| formula | symmetry | method | bulk elastic modulus [GPa] |
|---|---|---|---|
| Ti$_{7}$Zr$_{4}$N$_{13}$ | R-3m | ML-r2SCAN | 242 |
| Ti$_{6}$RuIr | I4/mmm | ML-r2SCAN | 157 |